According to ML-HSE06, a Si$_{\mathrm{Sb}}$ center in NaBeSb (#194) (remark: further charges may be stable) has a transition level above valence band (0/-1) of 0.14 eV. At the ML-HSE06 level, an As$_{\mathrm{i}}$ center in Mg$_2$Al$_2$Zn$_9$As$_{12}$ (#15) (remark: further charges may be stable) shows a transition level above valence band (0/-1) of 0.54 eV. At the ML-r2SCAN with HSE06 band edges level, a V$_{\mathrm{Li}}$ center in Li$_2$SeO$_3$ (#14) (remark: further charges may be stable) shows a transition level above valence band (0/-1) of 1.37 eV. At the ML-r2SCAN with HSE06 band edges level, a N$_{\mathrm{Se}}$ center in CuInHfSe$_3$ (#63) (remark: further charges may be stable) shows a transition level above valence band (0/-1) of 0.00 eV. At the ML-HSE06 level, a Sb$_{\mathrm{Ge}}$ center in BaGeTeO$_6$ (#149) (remark: further charges may be stable) shows a transition level above valence band (0/-1) of 4.22 eV. At the ML-HSE06 level, an O$_{\mathrm{Ba}}$ center in Ba$_3$CaIrO$_6$ (#167) (remark: further charges may be stable) shows a transition level above valence band (0/-1) of 0.68 eV. At the ML-r2SCAN with HSE06 band edges level, an Al$_{\mathrm{Hf}}$ center in Hf$_2$ON$_2$ (#139) (remark: further charges may be stable) shows a transition level above valence band (0/-1) of 0.30 eV. At the ML-r2SCAN+rVV10 with HSE06 band edges level, a C$_{\mathrm{As}}$ center in LaAs$_2$ (#14) (remark: further charges may be stable) shows a transition level above valence band (0/-1) of 0.16 eV. According to ML-r2SCAN with HSE06 band edges, a V$_{\mathrm{Cu}}$ center in CuTlO$_2$ (#166) (remark: further charges may be stable) has a transition level above valence band (0/-1) of 0.15 eV. At the ML-r2SCAN with HSE06 band edges level, Ti on Nb's site in InNbO3 (P-31c) (remark: further charges may be stable) shows a transition level above valence band (0/-1) of 0.13 eV. According to ML-HSE06, O vacancy in CuRhO2 (R-3m) (remark: further charges may be stable) has a transition level above valence band (0/-1) of 1.68 eV. According to ML-r2SCAN with HSE06 band edges, a Li$_{\mathrm{Zn}}$ center in Cu$_2$ZnGeSe$_4$ (#121) (remark: further charges may be stable) has a transition level above valence band (0/-1) of 0.04 eV.